Machine-learning estimates, not calculations

Crystal & Method & Remark & Result \\
\hline
TiN(100) on top of Ti3AlN(100) & ML-r2SCAN+rVV10 & - & work of separation (WoS) 4.03 J m-2 \\
In(101) on top of YOF(0001) & ML-r2SCAN+rVV10 & this method failed a lab check: work of separation & work of separation (WoS) 0.31 J m-2 \\
Fm-3m Rb2S(110) on Pnma LaCrO3(100) & ML-r2SCAN+rVV10 & - & work of separation (WoS) 0.95 J m-2 \\
Pnma Ru2Si(100) on P63/mmc ScTe(10-10) & ML-r2SCAN+rVV10 & - & work of separation (WoS) 2.18 J m-2 \\
LaRu2(110) on top of LaTaO4(100) & ML-r2SCAN+rVV10 & this method failed a lab check: work of separation & work of separation (WoS) 1.61 J m-2 \\
Pnma PdGe(101) on I-4 Cu2ZnGeTe4(001) & ML-r2SCAN+rVV10 & this method failed a lab check: work of separation & work of separation (WoS) 1.37 J m-2 \\
Sb(0001) bonded to IrO2(110) (rutile structure) & ML-r2SCAN+rVV10 & this method has passed no lab check, and failed one on pairs that react & interfacial cleavage energy 1.23 J m-2 \\
Pm-3m ScAl3(100) on P4/mmm TiAl(001) & ML-r2SCAN+rVV10 & - & work of separation (WoS) 5 J m-2 \\
cubic TaN(100) on top of Ti3AlN(110) & ML-r2SCAN+rVV10 & - & work of separation (WoS) 3.82 J m-2 \\
CoSn(10-10) on top of Ru4Si3(001) & ML-r2SCAN+rVV10 & - & work of separation (WoS) 4.29 J m-2 \\
P42/mnm IrO2(101) on P4/nmm LaOF(101) & ML-r2SCAN+rVV10 & this method failed a lab check: work of separation & work of separation (WoS) 1.47 J m-2 \\
LaMg(110) on top of TbZn(110) & ML-r2SCAN+rVV10 & - & work of separation (WoS) 1.9 J m-2 \\
ZrGe2(001) on top of NbRu(101) & ML-r2SCAN+rVV10 & - & work of separation (WoS) 3.75 J m-2 \\
FeB(001) on top of LiF(100) & ML-r2SCAN+rVV10 & this method failed a lab check: work of separation & work of separation (WoS) 0.62 J m-2 \\
AgLaOS(001) on top of CsPbF3(110) & ML-r2SCAN+rVV10 & - & work of separation (WoS) 0.55 J m-2 \\
Co2Si(001) on top of Li2PdO2(001) & ML-r2SCAN+rVV10 & this method failed a lab check: work of separation & work of separation (WoS) 1.51 J m-2 \\